Estimates, from a fitted model

compound | ML-estimated band gap [eV]
Ba0.45Be2.55Al2Ru6O18 is 0.61
Eu2Pt2O7 is 1.64
KSb3F10 is 5.15
Ca3Hf2O7 is 5.79
Cd0.97Zn0.03S is 2.45
Sn2.85Pb0.15PO4F3 is 4.15
SnSe0.6Te0.4 is 0.45
BaGeSb2Se5 is 1.39
HoS0.7Mo0.3O4F is 3.82
AgCdAlO3 (Cm) is 2.60
KLuSe2 is 3.28
K2Ir0.97Sn0.03I6 is 1.43
Ni2VAs2O7 is 2.03
Ho2CoDyO6 is 2.42
Mn(SiO3)2 (P42/mnm) is 2.66
Ta0.16Ti0.84O2 is 2.48
Sm8Bi2S15 (I41cd) is 1.65
Cs2Sn0.93In0.08I5.92 is 1.22
Ca2.85Sr0.15Co2O6 is 1.48
S0.05Se0.95 is 1.91
ScP2CuSe6 is 1.52
SrCdSnSb4Se10 is 0.99
Li7P3PbSe12 is 1.92
BaGa2SiSe6 is 2.82